These calculated values have been blurred a little, so none is exact

approximate r2SCAN meta-GGA run on rock-salt TiC in Fm-3m, vacancy-mediated Re diffusion on the Ti sublattice (remark: The search reached its limit of time before it had tried every likely hop, so a lower path is likelier than usual; The C atoms round a vacancy of Ti can bond to each other in many ways, of which a search meets only some) finished: Em (3D) = 4.54 eV
approximate HSE06 hybrid DFT run on zinc telluride (ZnTe), O diffusing interstitially, neutral charge state finished: Em (3D) = 0.66 eV
approximate r2SCAN meta-GGA run on titanium nitride (TiN), vacancy-mediated Mn diffusion on the Ti sublattice finished: Em (3D) = 3.45 eV
approximate r2SCAN meta-GGA run on rutile TiO2 in P42/mnm, N diffusing interstitially, 3+ charge state finished: Em (3D) = 1.29 eV
approximate r2SCAN meta-GGA run on β-Si3N4 in P63/m, Pt diffusing interstitially, neutral charge state finished: E_mig along [0 0 1] = 0.04 eV
approximate r2SCAN meta-GGA run on wurtzite BeO in P63mc, H diffusing interstitially, 1- charge state finished: migration barrier in the (0 0 1) plane = 1.4 eV
approximate r2SCAN meta-GGA run on Si, As diffusing interstitially, 1+ charge state (remark: In r2SCAN a form with the displaced host atom further from the guest, or the host further rearranged, lies up to 0.1 eV below the lowest compact form) finished: Em (3D) = 0.03 eV
approximate HSE06 hybrid DFT run on zircon-type HfSiO4 in I41/amd, F diffusing interstitially, 1+ charge state finished: E_mig along [1 0 0] = 2.02 eV
approximate r2SCAN meta-GGA run on bulk 2H-WS2 in P63/mmc, vacancy-mediated Se diffusion on the S sublattice, neutral charge state (remark: At the highest saddle the closed shell isn't the lowest electronic state; If the spin changes on the way, to 2 unpaired electrons, the barrier in r2SCAN could be as low as 3.18 eV; If the spin changes on the way, to 2 unpaired electrons, the barrier in HSE06 could be as low as 3.23 eV) finished: migration barrier in the (0 0 1) plane = 3.3 eV
approximate HSE06 hybrid DFT run on aluminum arsenide (AlAs), vacancy-mediated Te diffusion on the As sublattice, 2+ charge state (remark: The guest and the vacancy have formal charges of one sign, so they may repel, and be kept together only by the definition) finished: Em (3D) = 3.45 eV
approximate r2SCAN meta-GGA run on polar orthorhombic HfO2 in Pca21, Mg diffusing interstitially, 2+ charge state finished: E_mig along [0 0 1] = 2.28 eV
approximate r2SCAN meta-GGA run on magnesium oxide (MgO), vacancy-mediated C diffusion on the O sublattice, neutral charge state, unpaired electrons: 2 (remark: If the spin changes on the way, to 0 unpaired electrons, the barrier in r2SCAN could be as low as 3.45 eV; If the spin changes on the way, to 0 unpaired electrons, the barrier in HSE06 could be as low as 3.22 eV) finished: Em (3D) = 3.56 eV
approximate r2SCAN meta-GGA run on α-quartz GeO2 in P3121, As diffusing interstitially, 1- charge state finished: energy barrier for migration in at least the [0 0 1] direction = 1.04 eV
approximate r2SCAN meta-GGA run on GaN in P63mc, Cu migration by the interstitial mechanism, wurtzite, charge +1 finished: migration barrier in the (0 0 1) plane = 0.6 eV
approximate r2SCAN meta-GGA run on Ta in Im-3m, Pd migration by the vacancy mechanism, bcc, on Ta's site, paired with a vacancy of Ta finished: Em (3D) = 1.38 eV
approximate r2SCAN meta-GGA run on Ge, Co diffusing interstitially, 1+ charge state, unpaired electrons: 2 (remark: The search reached its limit of time before it had tried every likely hop, so a lower path is likelier than usual) finished: Em (3D) = 0.37 eV
approximate r2SCAN meta-GGA run on Al2O3 in C2/m, Zr migration by the vacancy mechanism, θ-phase, on Al's site, paired with a vacancy of Al, charge -2 finished: E_mig along [0 1 0] = 2.35 eV
approximate r2SCAN meta-GGA run on fluorite-type CaF2 in Fm-3m, Br diffusing interstitially, 1+ charge state finished: Em (3D) = 1.11 eV
approximate r2SCAN meta-GGA run on aluminum nitride (AlN), O diffusing interstitially, neutral charge state finished: Em (3D) = 0.98 eV
approximate r2SCAN meta-GGA run on hexagonal La2O3 in P-3m1, Br diffusing interstitially, 1+ charge state finished: migration barrier in the (0 0 1) plane = 2.63 eV
approximate r2SCAN meta-GGA run on bixbyite In2O3 in Ia-3, vacancy-mediated F diffusion on the O sublattice, 1+ charge state (remark: r2SCAN's barrier changed by -0.48 eV from the smaller supercell to the larger, so it may not be converged in the cell's size; The final single points moved r2SCAN's barrier by +0.17 eV, so it depends on the k-points, or on which electronic state a run finds; At the lowest form or the saddle a carrier is only weakly bound, and spreads over much of the supercell) finished: Em (3D) = 1.92 eV
approximate HSE06 hybrid DFT run on 4H-SiC in P63mc, F diffusing interstitially, 1+ charge state finished: migration barrier in the (0 0 1) plane = 2.24 eV
approximate r2SCAN meta-GGA run on zinc-blende ZnS in F-43m, vacancy-mediated Al diffusion on the Zn sublattice, 1- charge state finished: Em (3D) = 1.52 eV
approximate r2SCAN meta-GGA run on HfZrO4 in Pc, He migration by the interstitial mechanism, ordered ferroelectric, charge 0 finished: migration barrier in the (0 1 0) plane = 0.93 eV